Surrogate-model predictions

Calculations on orthorhombic CaSc2O4(001) with a cubic YH2(111) overlayer with ML-r2SCAN+rVV10 (remark: this method failed a lab check: work of separation) yield a W_sep of 1.16 J m⁻².

Calculations on Pb(001) on B-ended TiB2(0001) (aluminium diboride structure) with ML-r2SCAN+rVV10 (remark: this method has passed no lab check, and failed one on pairs that react) yield a W_sep of 2.04 J m⁻².

Calculations on orthorhombic Si2N2O(010) with a rhombohedral AlF3(10-11) overlayer with ML-r2SCAN+rVV10 yield a W_sep of 1.52 J m⁻².

With ML-r2SCAN+rVV10, we obtain for cubic Ba3SnO(110) with an AlB2-type ThNi2(10-10) overlayer a W_sep of 1.55 J m⁻².

With ML-r2SCAN+rVV10, we obtain for hexagonal Ti(10-10) with a tetragonal Ta4N5(100) overlayer a W_sep of 4.67 J m⁻².

With ML-r2SCAN+rVV10, we obtain for hexagonal BN(0001) with a bcc Li(110) overlayer (remark: this method failed a lab check: work of separation) a W_sep of 0.19 J m⁻².

Calculations on tetragonal HfSiS(001) with a η′-Cu6Sn5(001) overlayer with ML-r2SCAN+rVV10 yield a W_sep of 0.7 J m⁻².

With ML-r2SCAN+rVV10, we obtain for trigonal Sb2Te(0001) with a hexagonal Ta5N6(0001) overlayer a W_sep of 1.84 J m⁻².

With ML-r2SCAN+rVV10, we obtain for P4/nmm InBi(102) on Fm-3m Al(100) a W_sep of 0.8 J m⁻².

With ML-r2SCAN+rVV10, we obtain for cubic MgTe2(100) with a cubic Cs2PbCl6(100) overlayer a W_sep of 0.18 J m⁻².

Calculations on Pm-3m CoAl(110) on Pnnm CuSe2(101) with ML-r2SCAN+rVV10 yield a W_sep of 2.03 J m⁻².

With ML-r2SCAN+rVV10, we obtain for cubic SnF3(110) with a bcc Mo(110) overlayer (remark: this method failed a lab check: work of separation) a W_sep of 1.64 J m⁻².